Output of a DFT surrogate.

Formula & Space group & System & Functional & Result \\
\hline
ordered MgTe$_{0.5}$Se$_{0.5}$ & R3m & absolute temperature 300 K & ML-r2SCAN+rVV10 & isotopically pure lattice thermal conductivity 13 W/(m K) \\
AgGaSi$_2$As$_4$ & I-4 & temperature: 300 & ML-DFT-r2SCAN & mean lattice thermal conductivity with one isotope of each element at 300 K by the Boltzmann equation in r2SCAN 7 W/(m K) \\
Mg4TeS3 & I-42m & temperature: 300 & ML-r2SCAN+rVV10 & mean lattice thermal conductivity with one isotope of each element at 300 K by the Boltzmann equation in r2SCAN 11 W/(m K) \\
Ag2MgGeS4 & I-4 & - & ML-r2SCAN+rVV10 & mean lattice thermal conductivity with one isotope of each element at 300 K by the Boltzmann equation in r2SCAN 0.6 W/(m K) \\
Cr$_5$As$_3$N$_2$O$_{15}$ & Cmc2$_1$ & absolute temperature 300 K & ML-r2SCAN+U & isotopically pure lattice thermal conductivity 9 W/(m K) \\
Li3TaO4 & Pmn21 & at 300 K & ML-DFT-r2SCAN & isotopically pure lattice thermal conductivity 12 W/(m K) \\
Cu$_2$CdSnSeS$_3$ & Cm & temperature: 300 & ML-DFT-r2SCAN & mean lattice thermal conductivity with one isotope of each element at 300 K by the Boltzmann equation in r2SCAN 5 W/(m K) \\
CuZnCr$_4$O$_8$ & F-43m & absolute temperature 300 K & ML-DFT-r2SCAN & isotopically pure lattice thermal conductivity 14 W/(m K) \\
Zr$_{18}$Tl$_4$Bi$_2$O$_{45}$ & P-3m1 & absolute temperature 300 K & ML-DFT-r2SCAN & isotopically pure lattice thermal conductivity 2.0 W/(m K) \\
CaLaLiSe₃ & P2₁/m & T/K = 300 & ML-r2SCAN+rVV10 & isotopically pure lattice thermal conductivity 2.4 W/(m K) \\
CsK3Pa4As2P6 & R-3m & - & ML-r2SCAN+rVV10 & mean lattice thermal conductivity with one isotope of each element at 300 K by the Boltzmann equation in r2SCAN 2.9 W/(m K) \\
CaCd$_2$AsP & P3m1 & absolute temperature 300 K & ML-DFT-r2SCAN & isotopically pure lattice thermal conductivity 2.5 W/(m K) \\
Ba2ZnSi2S7 & C2/c & at 300 K & ML-r2SCAN+rVV10 & isotopically pure lattice thermal conductivity 2.0 W/(m K) \\
Cs$_4$CuGaTe$_4$ & Pban & - & ML-r2SCAN+rVV10 & mean lattice thermal conductivity with one isotope of each element at 300 K by the Boltzmann equation in r2SCAN 0.30 W/(m K) \\
Rb$_3$DyV$_2$O$_8$ & P-3m1 & absolute temperature 300 K & ML-DFT-r2SCAN & isotopically pure lattice thermal conductivity 1.0 W/(m K) \\
Na$_2$CN$_2$ & C2/m & - & ML-DFT-r2SCAN & mean lattice thermal conductivity with one isotope of each element at 300 K by the Boltzmann equation in r2SCAN 5 W/(m K) \\